| compound | symmetry | functional | largest clamped film e31f [C/m²] |
|---|---|---|---|
| Nd3Si6N11 | P4bm | ML-r²SCAN | 0.44 |
| Cu2Al2Te3S | C2 | ML-r²SCAN+rVV10 and r²SCAN | 0.064 |
| Zn3GaRhO6 | R3m | ML-r²SCAN | 0.258 |
| Ra3Fe3NbSi2O14 | P321 | ML-r²SCAN+U and HSE06 | 0.70 |